Surrogate-model predictions for real and hypothetical materials (not calculations):

Sr6MgHf(BO3)6 in R-3, (11-20) surface by ML-r²SCAN => ionization energy 4.0 eV